Output of a DFT surrogate for materials that may not exist (not calculations)

Q: What does ML-r²SCAN and HSE06 give for C12H12O3 in #4?
A: The low-frequency dielectric constant is 3.79.

Task: estimate the ML-r²SCAN+rVV10 result for CdY2Se4 in Amm2.
Answer: G-modulus 22.3 GPa